ML PtTe2 supported on NbC (100); ML-r2SCAN+rVV10; unrelaxed interfacial cleavage energy: 0.88 J/m2
amorphous Si0.45Y0.28Al0.27O1.72; an ML model of a learned potential; density (d): 3.28 g cm⁻³
ScSe2 in Pnnm, (101) surface; ML-RPBE; CO adsorption energy (RPBE): -0.40 eV
monolayer MoS2 on Re(10-10); ML-r2SCAN+rVV10 with HSE06 band edges (remark: this method failed a lab check); electron barrier height: 0.74 eV
CuAsP in P2_1/c, no. 14, phosphorus-on-copper antisite; ML-HSE06 (remark: further charges may be stable); donor level (0/+) above E_v: 0.67 eV
Hf3YN4 in Cmmm, no. 65; ML-r2SCAN, quasi-harmonic to first order; average linear CTE at 300 K (r2SCAN): 6.8 ppm/K
amorphous boron silicon oxynitride (B0.6Si0.4O1.434N0.177); ML-r²SCAN (remark: a learned potential made the glass); low-frequency dielectric constant: 3.80
Cu2FeMn2K2Se6S in Cmcm, no. 63; ML-r²SCAN; predicted band gap: 0.00 eV